Machine-learning estimates for known or invented materials (not simulated directly).

Compound, Space group, Method, Inverse volume compressibility [GPa]
W₈Zn₃ScMg₃Th, Cmmm, ML-DFT (r2SCAN), 131
WCdTeO₆, P2₁, ML-r²SCAN+rVV10, 53
ScSeS, P-1, ML-DFT (r2SCAN), 52
CaRhPtAl5, P21/m, ML-DFT (r2SCAN), 92